Estimates, from a fitted model

# ML-estimated volume per atom [Å³]; ML-estimated hardness [gigapascals]
Cr1 Cu1 Li1 O6 Yb1 (space group P2₁, #4) | 12.07 5.5
Cu3 Ir1 | 12.47 3.3
Mo1 Ni1 Se6 Sr2 (space group Fm-3m, #225) | 23.3 2.5
dysprosium monoselenide (DySe) | 23.2 2.3
GeH₆C₂S | 12.48 1.2
ScSi1.2Os2.8 (space group Pbcm) | 14.64 13
Ba1 Cr2 Ga4 O10 | 11.85 10
F15 Na3 Ta4 | 13.43 4.2
CaGeH10S3O5 | 11.55 1.2
O7 S2 Sm2 | 13.17 4.4
Co₀.₀₂Y₀.₉₈B₄ (space group P4/mbm, #127) | 10.09 28
BaMn(SiS3)2 | 23.0 2.8
Sb₀.₀₅Sn₀.₉₅ | 28.2 1.0
Fe1 Na2 O7 V1 Zn2 | 12.71 4.5
TiGaPO5 | 12.20 6.9
Al1 O1 Pr1 Te2 | 25.3 3.0